Rough figures, taken from calculations and perturbed at random.

For the junction between InAlAs (In fraction 0.3125) and InP on InP(001), the approximate HSE06 + SOC electron barrier from the first layer into the second is -0.25 eV.
Estimated electron barrier from the first layer into the second for the junction between AlAs and Al<sub>0.1875</sub>Ga<sub>0.8125</sub>As<sub>0.875</sub>P<sub>0.125</sub> on GaAs(110) (approximate HSE06 + SOC): -0.1 eV.
The electron barrier from the first layer into the second obtained with approximate HSE06 + SOC for the junction between Al<sub>0.375</sub>Ga<sub>0.625</sub>As<sub>0.5625</sub>Sb<sub>0.4375</sub> and Al<sub>0.0625</sub>Ga<sub>0.9375</sub>As<sub>0.4375</sub>Sb<sub>0.5625</sub> on InP(001) is about 0.0 eV.
The electron barrier from the first layer into the second that approximate HSE06 + SOC assigns to the junction between AlGaN (Al fraction 0.75) and InAlN (In fraction 0.125) on AlN(10−10) is -0.4 eV.
For a system consisting of the junction between β-(Al<sub>0.625</sub>Ga<sub>0.375</sub>)<sub>2</sub>O<sub>3</sub> and β-(Al<sub>0.25</sub>Ga<sub>0.75</sub>)<sub>2</sub>O<sub>3</sub> on β-Al<sub>0.5</sub>Ga<sub>1.5</sub>O<sub>3</sub>(001), the approximate dielectric-dependent hybrid + SOC electron barrier from the first layer into the second is -0.32 eV.
Entry for InP/In0.6875Al0.0625Ga0.25As on InP(001): approximate HSE06 + SOC electron barrier from the first layer into the second = about -0.34 eV.
For the electron barrier from the first layer into the second for the junction between AlGaN (Al fraction 0.625) and In<sub>0.0625</sub>Al<sub>0.375</sub>Ga<sub>0.5625</sub>N on GaN(0001), the approximate HSE06 + SOC value is -0.77 eV.
Approximate HSE06 + SOC electron barrier from the first layer into the second for the junction between Hg<sub>0.625</sub>Mg<sub>0.375</sub>Se<sub>0.875</sub>Te<sub>0.125</sub> and CdSSe (Se fraction 0.9375) on GaSb(001): about 0.30 eV.
Entry for the junction between GaAsSb (Sb fraction 0.3125) and AlAsSb (Sb fraction 0.25) on AlAs<sub>0.75</sub>Sb<sub>0.25</sub>(001): approximate HSE06 + SOC electron barrier from the first layer into the second = about 0.29 eV.
